Estimates, from a fitted model

For each compound: ML-estimated volume per atom [Å³]; ML-estimated highest phonon frequency ω_max [meV]
Ba6Si2AsH18Br2N, 16.2, 270
NaRh$_{1.2}$Pt$_{0.8}$O$_{4}$, 11.2, 78
CeZrB4, 11.7, 100
Hg$_{5}$K$_{12}$I$_{22}$, 43, 20
Pr$_{6}$SiMo$_{2}$Br$_{6}$O$_{14}$, 17.2, 120
Ag$_{10}$H$_{4}$O$_{3}$F$_{3}$, 13.6, 160
Cd$_{2}$Co, 18.5, 28
KTe$_{12}$Cl$_{25}$, 30, 40
Sc2Fe2I, 19.7, 38
LiB$_{0.92}$Ni$_{0.08}$H$_{12}$N$_{4}$ (Pca2$_{1}$), 8.1, 450
S$_{8}$Tl$_{3}$, 26, 56
Ca2Se5Os3, 21, 31
CuNa$_{2}$GeO$_{4}$, 13.0, 100
ZnPrCsSe$_{3}$ (Cmcm), 31, 28
C$_{4}$H$_{2}$CrGe$_{4}$P, 15.9, 260
GdFeGe3 (I4mm), 17.9, 37
Zn$_{2}$Rb$_{3}$Br$_{9}$, 34, 29
TaLiSr$_{4}$O$_{7}$, 14.5, 93
FeNdB$_{5}$O$_{10}$, 9.5, 170
LaHSeO$_{5}$, 13.1, 210
Cs3SnSr3, 59, 15
CoGeP$_{2}$O$_{8}$, 11.3, 150
Ag$_{2}$CaS$_{2}$, 21, 33
NbTiMgN, 14.2, 73
CoNaS$_{2}$O$_{9}$, 12.3, 160
H10Ag5S2Cl2Se4F6, 15.0, 240
CdEr$_{2}$SrO$_{5}$, 14.0, 80
Bi$_{2}$Fe$_{6}$Al$_{4}$Zr$_{3}$O$_{21}$, 11.3, 99
Al$_{0.9866}$Ta$_{0.4194}$Sb$_{0.074}$V$_{0.5}$Cr$_{0.02}$O$_{4}$, 12.8, 120
NbLaSr$_{2}$O$_{6}$, 14.8, 92
SnS$_{0.5}$Te$_{1.5}$, 30, 33
H$_{10}$RuC$_{2}$Br$_{4}$NO$_{2}$ (P2$_{1}$/c), 13.5, 370